formula, space group, theory, remark, highest optical phonon frequency at Γ [1/cm]
cobalt blue (CoAl2O4), -, ML-r²SCAN+U, without LO-TO splitting, 773
BaGa5Cu3GeS12, Pna21, ML-hybrid DFT (HSE06), without LO-TO splitting, 423
Li2SrO2, P43212, ML-HSEsol, without LO-TO splitting, 654
CuNiVO4, Cmcm, ML-r²SCAN+U, without LO-TO splitting, 851
K4Ti3Ag4Ge3O16, P4mm, ML-r²SCAN+U, without LO-TO splitting, 894
SrTeS2, C2/c, ML-r²SCAN+rVV10, without LO-TO splitting, 315
Ta2RuPtSn2, I-42d, ML-DFT (r2SCAN), without LO-TO splitting, 239
MgWMo2N6, R3m, ML-DFT (r2SCAN), without LO-TO splitting, 868
Mg6CaZnO8, P4/mmm, ML-DFT (r2SCAN), without LO-TO splitting, 631
Gd2SSe2, Pnma, ML-DFT (r2SCAN), without LO-TO splitting, 299
Hf2Ga2N, Pmmn, ML-DFT (r2SCAN), without LO-TO splitting, 577
MgIn2Te4, I-4, ML-r²SCAN+rVV10, without LO-TO splitting, 247